Estimates from a network trained on simulations for real and hypothetical materials:

Crystal & Space group & Theory & m_e* [mₑ] \\
\hline
PdIr₂S₄ & P2₁/c, No. 14 & ML-r²SCAN+rVV10 & 1.08 \\
NaLi₂YSc₂Te₆ & C2/m, No. 12 & ML-r2SCAN & 0.57 \\
SrTi₂NiF₁₂ & P1, No. 1 & ML-r2SCAN & 31 \\
K₂Zn₃In₁₁AgS₁₉ & P2₁/m, No. 11 & ML-r²SCAN+rVV10 & 0.36 \\